ML-DFT (r2SCAN) gives Rh4Sn3Te5 (space group R3, rhombohedral) a formation energy from the elements of -0.50 eV atom⁻¹.
ML-DFT (r2SCAN) gives the (211) surface of U2RhIn8 (space group P4/mmm) an E_surf of 1.01 J m⁻².
ML-r2SCAN+rVV10 with HSE06 band edges predicts that wurtzite-structured ZnO(10−10) with a Ga(010) overlayer has an n-type SBH of -0.09 eV.
ML-DFT (PBEsol) gives Tc3C2 (space group Cmcm, orthorhombic) a rigidity modulus of 197 GPa.
ML-r2SCAN with HSE06 band edges gives the V_O defect in CeO2 (space group Pbca, orthorhombic) (remark: further charges may be stable) an acceptor ionization energy (0/-1) of 3.13 eV.
ML-hybrid DFT (HSE06) predicts that a (110)-oriented LiScAuAl surface (space group F-43m, cubic) (from the bulk band edges) has an ionization energy of 3.85 eV.
ML-DFT (r2SCAN) gives the Mo host with Al solute at T = 600 K a Gibbs energy of GB segregation of -0.24 eV.
ML-r2SCAN with HSE06's shift predicts that melt-quenched amorphous Ge14Se83O3 (remark: a learned potential made the glass; this method failed a lab check) has a predicted optical band gap E_g from the Tauc plot of 1.68 eV.
ML-hybrid DFT (HSE06) predicts that Fe2Sn3Mo3F25 (space group C2/m) has a predicted E_g of 1.25 eV.
ML-DFT (r2SCAN) gives a-Co51Fe34Ta5B10 (remark: a learned potential made the glass) an E_form of 0.04 eV atom⁻¹.
ML-DFT (r2SCAN) predicts that Lu3W in contact with ZrO2 (remark: a learned potential made the glass) has a work of adhesion W_ad for rigid separation of 4.48 J m⁻².
ML-r2SCAN, quasi-harmonic to first order gives Ca3ZnS4 (space group P-3, trigonal) a r2SCAN-calculated average linear thermal expansivity at room temperature of 14.1 ×10⁻⁶ K⁻¹.
ML-r2SCAN+rVV10 with HSE06 band edges gives CaMg2Sb2(10-11) (P-3m1) deposited on LaCrO3(110) (Pnma) a valence band offset E_v(CaMg2Sb2) − E_v(LaCrO3) of 2.74 eV.
ML-PBE0 gives C2H5LiO2 (space group Pbca, orthorhombic) (remark: without LO-TO splitting) a top zone-centre optical mode of 3328 cm⁻¹.
ML-hybrid DFT (HSE06) gives SrMnWO6 (space group P21/m, monoclinic) a predicted E_g of 3.37 eV.
ML-DFT (r2SCAN) predicts that a (100)-oriented AgAsO3 surface (space group F-43m, cubic) has an E_surf of 0.70 J m⁻².
ML-DFT (r2SCAN) gives MgRu2Ir3 (space group P4mm, tetragonal) a formation energy from the elements of -0.11 eV atom⁻¹.
ML-r2SCAN+rVV10 predicts that MgAs4(100) (P41212)/GdAlO3(001) (Pnma) (remark: this method failed a lab check) has a work per unit area to separate the interface into two free surfaces of 0.87 J m⁻².
ML-r2SCAN+rVV10 predicts that K2(BrO3)(Br3) (space group R3c, rhombohedral) has an incompressibility of 14.8 GPa.
ML-DFT (r2SCAN) gives MgHgSi2As4 (space group I-4, tetragonal) (300 K) an isotopically pure κ_ph of 3.6 W/m-K.
ML-RPBE gives the (51-2) surface of Ho3Au4P7 (space group C2/m) a ΔE_ads(CO) at the RPBE level of -0.50 eV.
ML-RPBE predicts that the (102) surface of Al4AsP3 (space group I-42m) has an energy of carbon adsorption with the revised Perdew–Burke–Ernzerhof (RPBE) functional of 3.96 eV.
an ML model of a dielectric-dependent hybrid+SOC gives the BiLuO3/PbSnO3 interface, strained to Ba0.5Ca0.5ZrO3 (001) (remark: this method failed a lab check) a valence band offset E_v(BiLuO3) − E_v(PbSnO3) of 0.41 eV.
ML-r2SCAN+rVV10 gives a (11-2)-oriented ZrGaBi2Se2BrCl8 surface (space group P21/c, monoclinic) an E_surf of 0.20 J m⁻².
ML-r2SCAN+rVV10 gives Cd(10-11) (P63/mmc)/WO3(001) (P4/nmm) (remark: this method failed a lab check) a work per unit area to separate the interface into two free surfaces of 0.75 J m⁻².
ML-r2SCAN with HSE06 band edges gives the Te_N defect in InGaN2 (space group Pmc21, orthorhombic) (remark: further charges may be stable) a transition level ε(+1/0) measured from the VBM of 1.62 eV.
ML-r2SCAN+rVV10 gives a (120)-oriented YAu3(NO2)4(NO3)16 surface (space group P-1, triclinic) an ionization energy of 8.01 eV.
ML-r2SCAN with hybrid band edges predicts that Si0.6Lu0.4O1.8 deposited on Si3Ge (remark: a learned potential made the glass; this method failed a lab check) has a conduction band offset E_c(Si0.6Lu0.4O1.8) − E_c(Si3Ge) of 2.58 eV.
ML-r2SCAN+rVV10 predicts that a neutral S vacancy in MnCu2SbS4 (space group C2/m) (S-rich) has a defect formation energy of 1.69 eV.
ML-hybrid DFT (HSE06) predicts that a (010)-oriented CuZrO3 surface (space group Pc, monoclinic) (from the bulk band edges) has an ionization energy of 7.18 eV.
ML-DFT (r2SCAN) predicts that BiIn2NbO8 (space group Cmmm, orthorhombic) has an incompressibility of 173 GPa.
ML-r2SCAN+rVV10 gives melt-quenched amorphous Al0.58Y0.33Sc0.09O1.39N0.073 (remark: a learned potential made the glass) an elastic modulus of 128 GPa.